Estimated by a model fitted to DFT

When rhombohedral ZnSnF6(01-12)/cubic C(110) is calculated with surrogate r2SCAN+rVV10, the work of separation is 0.5 J/m².

When Pm-3m NbIr3(111) on I4/mcm Mo5Si3(101) is calculated with surrogate r2SCAN+rVV10, the work of separation is 4.96 J/m².

We ran surrogate r2SCAN+rVV10 on tetragonal Hf3Ge2(110)/tetragonal NbAs(001) and found that its work of separation is 4.48 J/m².

We ran surrogate r2SCAN+rVV10 on anti-ThCr2Si2-type Gd2BiO2(101)/orthorhombic HfSi2(001) and found that its work of separation is 1.48 J/m².